crystal & symmetry & system & method & remark & result \\
\hline
junction between β-Ga2Se3 and β-AlxIn1−xGaO3 (x = 0.75) on a (010) β-AlGaO3 substrate & - & - & an ML model of a dielectric-dependent hybrid + spin-orbit coupling & this method failed a lab check & electron barrier from the first layer into the second 0.86 eV \\
Au2Ga on Si(111) & - & - & ML-r²SCAN & - & interface energy 0.34 J/m² \\
Zr3Ni4Bi4 & P-43m & - & ML-r²SCAN & - & static permittivity 26.3 \\
omega-Hf & - & dilute Si impurity & ML-r²SCAN & - & heat of solution from its element -0.58 eV \\
Cd2 Cr1 Ni5(114) surface & P4/nmm & - & ML-RPBE & - & adsorption energy of H by RPBE -0.54 eV \\
CaRh4Sn6 & I-42m & Sn migration by the vacancy mechanism, path: the easiest & ML-r2SCAN on a learned potential's paths & - & migration barrier 1.15 eV \\
ZnIn2Te4(100) [I-4]/Ba2BiSbO6(01-12) [R-3] heterointerface & - & - & ML-r2SCAN+rVV10 with HSE06 band edges & - & valence offset (film less substrate) -0.52 eV \\
junction between AlN and In0.125Al0.5625Ga0.3125N on a (0001) AlN substrate & - & - & ML-HSE06 + spin-orbit coupling & this method failed a lab check & electron barrier from the first layer into the second -1.26 eV \\
Al26 In1 P27 & F-43m & - & ML-r2SCAN+rVV10 & - & mean linear thermal expansion at 300 K 3.4 ppm/K \\
Li8 P2 S1(011) surface & Immm & - & ML-r²SCAN & - & ionization energy 3.22 eV \\
B1 Co3 O7 P1 & Cm & - & ML-HSE & - & predicted band gap 4.27 eV \\
Al1 N1 O4 & Pca2_1 & - & ML-r2SCAN+rVV10 & - & energy of formation -1.46 eV/atom \\
W0.74Y0.15La0.11O2.61 glass & - & - & ML-r2SCAN+rVV10 & a learned potential made the glass & formation energy -2.60 eV/atom \\
Y3Fe5Sb3Pt10 & Pm-3m & - & ML-r²SCAN & - & predicted band gap 0.00 eV \\
Rb3 Sc1 Se6 Y2 & C2/m & - & ML-r²SCAN & - & predicted band gap 2.17 eV \\
Fe1 Se2 & P-42_1m & neutral selenium vacancy, Se-rich & ML-r²SCAN & - & defect formation energy 1.74 eV \\
Au4 Mn1 Zn5 & P4/mmm & - & ML-r²SCAN & - & plasma frequency 7.08 eV \\
Hg2 Pd3 Sn1 & P2/c & - & ML-r²SCAN & - & shear modulus 25.4 GPa \\
lanthanum hafnium oxynitride glass (Hf/(La+Hf) = 0.42, N/(N+O) = 0.14) & - & - & ML-r2SCAN+rVV10 & a learned potential made the glass & density 7.49 g/cm³ \\
Bi1 Ge4 P1 Te4(211) surface & I4/m & - & ML-r²SCAN & - & ionization energy 4.65 eV \\
B3 Be3 Cu2 La1 & I4/mmm & neutral beryllium vacancy, Be-rich & ML-r²SCAN & - & defect formation energy 1.29 eV \\
Au2 Si1 Te1(100) surface & I4/mcm & - & ML-r2SCAN+rVV10 & - & work function 4.82 eV \\
C1 Cr2 Nb3 Zn6 & F222 & - & ML-r²SCAN & - & phonon-limited resistivity at 300 K 81 μΩ cm \\
glassy Zr0.71Bi0.29 & - & - & ML-r²SCAN & a learned potential made the glass & density 7.91 g/cm³ \\
Hf5 Rh6 Si1 & Cmmm & - & ML-r²SCAN & - & energy of formation -0.90 eV/atom \\
LiNdCdTe3 & Cmcm & - & ML-HSE06+D3 & 4f levels left out & predicted band gap 1.80 eV \\
largely disordered IrPd/a-HfO2 & - & - & ML-r²SCAN & a learned potential made the glass; this method failed a lab check & effective work function 5.00 eV \\
Ti3Cu on amorphous ZrO2 with 2 O/nm² between them & - & - & ML-r²SCAN & a learned potential made the glass; this method failed a lab check & effective work function 3.68 eV \\
Rh(110)/single-layer BiOCl & - & - & ML-r2SCAN+rVV10 & - & unrelaxed work of separation 0.87 J/m² \\
Ge1 O3 Ra1 & P2_12_12_1 & - & ML-r2SCANh & without LO-TO splitting & top optical phonon 837 cm-1 \\
Y3Pt/a-HfO2 & - & - & ML-r²SCAN & a learned potential made the glass & unrelaxed work of separation 3.58 J/m² \\
Zr & P6_3/mmc & dilute Nb impurity & ML-r²SCAN & - & heat of solution from its element 0.69 eV \\